Estimated by a model fitted to DFT

Within estimated r2SCAN+rVV10, the chromium aluminum carbide (0001) [P6₃/mmc]/silica (10-10) [P3₂21] interface (remark: this method failed a lab check: work of separation) is found to have a W_sep of 3.3 J/m². a ruthenium (0001)/orthorhombic perovskite-structured yttrium orthoaluminate (010) stack was studied in estimated r2SCAN+rVV10 (remark: this method failed a lab check: a work of adhesion's change between two substrates), where its W_sep equals 2.3 J/m². Fd-3m LiGa(110) on P6/mmm ThNi2(0001) was studied in estimated r2SCAN+rVV10, where its W_sep equals 2.8 J/m². the molybdenum mononitride (10-10) [P6₃mc]/cobalt (100) [Fm-3m] interface was studied in estimated r2SCAN+rVV10, where its W_sep equals 4 J/m².